At the ML-DFT-r2SCAN level, Na9Zr2Ag3O10 [P2/m] shows a predicted bandgap energy of 1.91 eV.
At the ML-DFT-r2SCAN level, CoNiSb<sub>2</sub>Zr<sub>4</sub> [C2/m, monoclinic] shows a predicted bandgap energy of 0.00 eV.
At the ML-DFT-r2SCAN level, N<sub>3</sub>PrW [Pna2<sub>1</sub>, orthorhombic] (remark: 4f levels left out) shows a predicted bandgap energy of 1.27 eV.
At the ML-r2SCAN+rVV10 level, B<sub>14</sub>C<sub>28</sub>Ca<sub>3</sub>O<sub>9</sub>Sr<sub>6</sub> [P-6, hexagonal] shows a predicted bandgap energy of 0.00 eV.
At the ML-r2SCAN+U level, Ni<sub>2</sub>O<sub>7</sub>Pa<sub>2</sub> [P2<sub>1</sub>/c, monoclinic] shows a predicted bandgap energy of 2.71 eV.
At the ML-DFT-r2SCAN level, N<sub>6</sub>Ti<sub>3</sub>W [P-3, trigonal] shows a predicted bandgap energy of 0.60 eV.
At the ML-r2SCAN+U level, CaCdO<sub>5</sub>Y<sub>2</sub> [Pnma, orthorhombic] shows a predicted bandgap energy of 2.85 eV.
According to ML-DFT-r2SCAN, Ca<sub>3</sub>Cu<sub>6</sub>Ga<sub>4</sub>Se<sub>2</sub> [F-43m, cubic] has a predicted bandgap energy of 0.00 eV.
At the ML-r2SCAN+rVV10 level, Bi<sub>3</sub>In<sub>5</sub>NdSb<sub>3</sub> [P4<sub>2</sub>/mmc, tetragonal] (remark: 4f levels left out) shows a predicted bandgap energy of 0.00 eV.
According to ML-DFT-r2SCAN, TiCr2Ni9 [P4/mmm] has a predicted bandgap energy of 0.00 eV.
According to ML-DFT-r2SCAN, Ti5Rh4Cu [P4/mmm] has a predicted bandgap energy of 0.00 eV.
According to ML-DFT-PBEsol, Mn2Zn2Fe5B5 [Pmmm] has a predicted bandgap energy of 0.00 eV.
At the ML-DFT-r2SCAN level, CMoSi<sub>2</sub>Ti<sub>2</sub>W [Cm, monoclinic] shows a predicted bandgap energy of 0.00 eV.
At the ML-optB86b-vdW level, HLa<sub>2</sub>O<sub>4</sub>SeY [P4/n, tetragonal] shows a predicted bandgap energy of 2.21 eV.
At the ML-DFT-r2SCAN level, Ca<sub>2</sub>CoGa<sub>2</sub>La<sub>4</sub> [Cm, monoclinic] shows a predicted bandgap energy of 0.00 eV.
According to ML-DFT-r2SCAN, BiO<sub>9</sub>TeVYZr [P2<sub>1</sub>/c, monoclinic] has a predicted bandgap energy of 1.27 eV.
At the ML-DFT-r2SCAN level, Au<sub>4</sub>BiPd<sub>2</sub>Zr<sub>2</sub> [P4/mmm, tetragonal] shows a predicted bandgap energy of 0.00 eV.
At the ML-DFT-r2SCAN level, Co<sub>3</sub>CuPt<sub>12</sub> [P4/mmm, tetragonal] shows a predicted bandgap energy of 0.00 eV.
According to ML-DFT-r2SCAN, B<sub>3</sub>Co<sub>7</sub> [P6<sub>3</sub>mc, hexagonal] has a predicted bandgap energy of 0.00 eV.
At the ML-DFT-r2SCAN level, Se<sub>5</sub>Tb<sub>2</sub>Zr [Pnma, orthorhombic] (remark: 4f levels left out) shows a predicted bandgap energy of 1.17 eV.
At the ML-DFT-r2SCAN level, As<sub>4</sub>In<sub>4</sub>Se<sub>9</sub>Te<sub>3</sub> [Cm, monoclinic] shows a predicted bandgap energy of 0.68 eV.
According to ML-DFT-r2SCAN, Ga<sub>3</sub>GePd<sub>4</sub> [R3, rhombohedral] has a predicted bandgap energy of 0.00 eV.
At the ML-DFT-r2SCAN level, Al<sub>7</sub>Ga<sub>3</sub>Mg<sub>2</sub>Sc<sub>4</sub>Zn<sub>4</sub> [P-1, triclinic] shows a predicted bandgap energy of 0.00 eV.
According to ML-r2SCAN+rVV10, Y6InBi2 [P-62m] has a predicted bandgap energy of 0.00 eV.